# Neural-network predictions for materials that may not exist (not calculations)

ML-HSE06 with spin–orbit coupling gives Hg₀.₀₆₂₅Zn₀.₉₃₇₅S₀.₆₈₇₅Te₀.₃₁₂₅/Al₀.₂₅Ga₀.₇₅As₀.₆₂₅Sb₀.₃₇₅ grown on GaAs(001) (remark: this method failed a lab check) a valence band offset ΔEv (positive if lower in Al₀.₂₅Ga₀.₇₅As₀.₆₂₅Sb₀.₃₇₅) of -1.0 eV.
ML-DFT (r2SCAN) gives a PdZn contact on AlSb(001) a specific interfacial energy of 0.4 J/m^2.